ML-r2SCAN+rVV10 with HSE06 band edges gives monolayer PtTe2 on Cu3Au(111) (remark: this method failed a lab check) an electron barrier of 0.79 eV.
ML-DFT-r2SCAN gives the (0001) surface of Mg2IrAu3 [R-3m] a work function of 4.26 eV.
an ML model of the study of adsorption in HSE06+D4 (starting from r2SCAN+rVV10's structures) gives the (1 0 0) face of NaTlS2 (sodium thallium sulfide) [Pna2_1] an adsorption energy of O by HSE06+D4 of 2.37 eV.
ML-DFT-r2SCAN gives a neutral aluminum-site vacancy (v_Al) in V-Al compound VAl4 [P2_1/m] (μ_Al at the Al-rich limit) a formation energy of 1.40 eV.